Approximate values: calculated results with some random noise added.

Using approximate dielectric-dependent hybrid + SOC, we find that the barrier height for electrons going from PbHfO₃ to Sr₀.₅Pb₀.₅SnO₃ for the PbHfO₃/Pb₀.₅Sr₀.₅SnO₃ heterojunction on a (001) PbHfO₃ substrate (remark: this method failed a lab check: barrier for electrons) is -0.69 eV.
What does approximate HSE06 + SOC give for the barrier height for electrons going from Al₀.₇₅Ga₀.₂₅As₀.₄₃₇₅P₀.₅₆₂₅ to In₀.₀₆₂₅Al₀.₉₃₇₅As of the Al₀.₇₅Ga₀.₂₅As₀.₄₃₇₅P₀.₅₆₂₅/Al₀.₉₃₇₅In₀.₀₆₂₅As heterojunction on a (001) GaAs substrate? 0.3 eV.
When the NaTaO₃/KNbO₃ heterojunction on a (001) KTaO₃ substrate (remark: this method failed a lab check: barrier for electrons) is treated with approximate dielectric-dependent hybrid + SOC, the barrier height for electrons going from NaTaO₃ to KNbO₃ is -1.18 eV.
For the Ge₀.₈₄₃₇₅Si₀.₁₅₆₂₅/Si₀.₄₆₈₇₅Ge₀.₄₆₈₇₅Sn₀.₀₆₂₅ heterojunction on a (001) Si₀.₅Ge₀.₅ substrate, we find the approximate HSE06 + SOC barrier height for electrons going from Si₀.₁₅₆₂₅Ge₀.₈₄₃₇₅ to Si₀.₄₆₈₇₅Ge₀.₄₆₈₇₅Sn₀.₀₆₂₅ to be about -0.28 eV.
Approximate HSE06 + SOC puts the barrier height for electrons going from In₀.₈₁₂₅Ga₀.₁₈₇₅As to In₀.₅₆₂₅Al₀.₄₃₇₅As for the Ga₀.₁₈₇₅In₀.₈₁₂₅As/Al₀.₄₃₇₅In₀.₅₆₂₅As heterojunction on a (001) InP substrate at 0.73 eV.
According to approximate dielectric-dependent hybrid + SOC, the barrier height for electrons going from β-Al₁.₅In₀.₅O₃ to β-Al₀.₅Ga₁.₅O₃ for the β-In₀.₅Al₁.₅O₃/β-Ga₁.₅Al₀.₅O₃ heterojunction on a (−201) β-Al₀.₅Ga₁.₅O₃ substrate equals about -0.6 eV.
According to approximate HSE06 + SOC, the barrier height for electrons going from In₀.₂₅Ga₀.₇₅As₀.₃₇₅P₀.₆₂₅ to GaAs for the In₀.₂₅Ga₀.₇₅As₀.₃₇₅P₀.₆₂₅/GaAs heterojunction on a (001) GaAs substrate equals -0.24 eV.
As for the Ga₀.₅Al₀.₅N/GaN heterojunction on a (10−10) GaN substrate, the barrier height for electrons going from Al₀.₅Ga₀.₅N to GaN with approximate HSE06 + SOC comes out at -0.72 eV.
The approximate dielectric-dependent hybrid + SOC result for the barrier height for electrons going from LaScO₃ to SrHf₀.₅Ti₀.₅O₃ of the LaScO₃/SrTi₀.₅Hf₀.₅O₃ heterojunction on a (001) PrScO₃ substrate (remark: this method failed a lab check: barrier for electrons) is about -1.66 eV.
For the SrTiO₃/LaSc₀.₅Al₀.₅O₃ heterojunction on a (001) LaAl₀.₅Sc₀.₅O₃ substrate (remark: this method failed a lab check: barrier for electrons), the barrier height for electrons going from SrTiO₃ to LaAl₀.₅Sc₀.₅O₃ at the approximate dielectric-dependent hybrid + SOC level of theory is 2.8 eV.
For the LaAlO₃/YSc₀.₂₅Al₀.₇₅O₃ heterojunction on a (001) LaAlO₃ substrate (remark: this method failed a lab check: barrier for electrons), the barrier height for electrons going from LaAlO₃ to YAl₀.₇₅Sc₀.₂₅O₃ expected from approximate dielectric-dependent hybrid + SOC is about 1.53 eV.
The barrier height for electrons going from In₀.₅Al₀.₁₂₅Ga₀.₃₇₅As to InP for the In₀.₅Al₀.₁₂₅Ga₀.₃₇₅As/InP heterojunction on a (001) InP substrate, according to approximate HSE06 + SOC, is 0.13 eV.
Approximate dielectric-dependent hybrid + SOC puts the barrier height for electrons going from K₀.₅Na₀.₅Ta₀.₇₅Nb₀.₂₅O₃ to LaAl₀.₇₅Sc₀.₂₅O₃ for the K₀.₅Na₀.₅Ta₀.₇₅Nb₀.₂₅O₃/LaSc₀.₂₅Al₀.₇₅O₃ heterojunction on a (001) K₀.₅Na₀.₅Ta₀.₇₅Nb₀.₂₅O₃ substrate (remark: this method failed a lab check: barrier for electrons) at about 2.7 eV.
Our approximate HSE06 + SOC estimate of the barrier height for electrons going from GaAs₀.₇₅P₀.₂₅ to Al₀.₀₆₂₅Ga₀.₉₃₇₅As for the GaP₀.₂₅As₀.₇₅/Ga₀.₉₃₇₅Al₀.₀₆₂₅As heterojunction on a (001) GaAs₀.₈₁₂₅Sb₀.₁₈₇₅ substrate is about -0.2 eV.
